Estimates for ideal, clean interfaces

{"formula": "P4/mmm Sr2Nb5O9(001) on P42/mnm V8N(100)", "xc": "surrogate r2SCAN+rVV10", "interface separation energy [J/m²]": 2.7}
{"formula": "P63mc ZnO(0001)B on Pnnm RuAs2(001)", "xc": "surrogate r2SCAN+rVV10", "interface separation energy [J/m²]": 2.27}